Approximate values from a learned model for real and hypothetical materials.

When Ca-site Li in calcium carbonate (space group No. 167) is calculated with ML-r2SCAN with HSE06 band edges (remark: further charges may be stable), the (0/1+) thermodynamic transition level above the valence band edge is 0.82 eV.
When Mg₆Sb₂PN (space group No. 225) is calculated with ML-r2SCAN+rVV10, the G is 51 GPa.